Compound	Space group	System	Method	Remark	Result
Ba3Ca2Te2Se3	C2	-	ML-r2SCAN0	without LO-TO splitting	top optical phonon 194 cm⁻¹
Co2 Ge6 Zr5	I4/mmm	-	ML-r2SCAN meta-GGA	without LO-TO splitting	top optical phonon 293 cm⁻¹
Mo7C2	P21	-	ML-r2SCAN meta-GGA	-	shear modulus 112 GPa
Cu6 In2 Mg19 Pt13(01-15) surface	R3m	-	ML-r2SCAN meta-GGA	-	work function 3.94 eV
C4 Cl1 Li2 N2 O4 S1 Tl7	Imma	vacancy on the S sublattice (VS)	ML-r2SCAN+rVV10 with HSE06 band edges	further charges may be stable	transition level above valence band (+1/0) 1.17 eV
Cd3Si8C5N14	R-3m	-	ML-r2SCAN meta-GGA	-	bulk modulus 118 GPa
Sr2InSbS5	Cmc21	(100) surface	ML-r2SCAN+rVV10	-	ionization potential 5.12 eV
N1 Ni3 Pd1	Pm-3m	N diffusion via vacancies, path: the easiest	ML-r2SCAN on a learned potential's paths	-	migration barrier 2.41 eV
Li2Pd2InCl	I-42d	(102) surface	ML-r2SCAN meta-GGA	-	surface energy 0.57 J/m²
Mg4 Mn1 S5	Pmma	-	ML-r2SCAN meta-GGA	-	shear modulus 48.1 GPa
Al1 Ni1 S7 Sc3	P63	-	ML-r2SCAN meta-GGA	without LO-TO splitting	top optical phonon 473 cm⁻¹
non-crystalline iron-chromium-phosphorus (70 at.% Fe, 4 at.% Cr and 26 at.% P)	-	-	ML-r2SCAN meta-GGA	a learned potential made the glass	formation energy -0.15 eV/atom